Estimated by a model fitted to DFT

Q: What does ML-estimated HSE give for a C_{Ga}-Na_{Ga} pair in GaSb?
A: The binding energy (energy cost of separating the pair) for p-type limit, EF = Ev is 0.75 eV.

Task: estimate the surrogate r²SCAN result for Pd_{i} diffusion in zinc-blende ZnS (charge state +1).
Answer: migration barrier 0.37 eV

Task: estimate the ML-HSE result for Ca on La's site next to interstitial Cu in rhombohedral LaAlO3 (R-3c) (remark: shallow levels aren't counted).
Answer: (2+/+) CTL below the CBM 4.6 eV

Task: estimate the ML-estimated HSE result for Co migration by the interstitial mechanism in InGaAs2 (P-4m2) (ordered zinc-blende, charge +2).
Answer: migration barrier 0.48 eV

Task: estimate the ML-predicted HSE result for a Sb_{B}-Cr_{i} pair in h-BN (P63/mmc).
Answer: binding energy (energy cost of separating the pair) for Sb_{B} (q = +1) + Cr_{i} (q = +1) → (Sb_{B}–Cr_{i}) (q = +2) 0.5 eV

Q: What does ML-estimated HSE give for Li on In's site next to Mg on Zn's site in InGaZnO4 (P2/m) (an ordered alloy)?
A: The binding energy (energy cost of separating the pair) for Li_{In} (q = -2) + Mg_{Zn} (q = 0) → (Li_{In}–Mg_{Zn}) (q = -2) is 0.03 eV.

Q: What does ML-HSE give for B on Mg's site next to interstitial N in MgO (Fm-3m)?
A: The binding energy (energy cost of separating the pair) for EF = Ev + Eg/2 is 2.71 eV.

Q: What does estimated HSE give for B migration by the interstitial mechanism in HfO2 (Pca21) (polar orthorhombic, charge +1)?
A: The migration barrier is 1.27 eV.